1. Ir2ZnAl (Fm-3m, No. 225), neutral Vac_Zn center, Zn-rich: ML-DFT-r2SCAN formation energy 2.39 eV
2. BeGa4As4Se (R3m, No. 160), Vac_As center: ML-r2SCAN+rVV10 with HSE06 band edges (remark: further charges may be stable) transition level above valence band (+1/0) 0.62 eV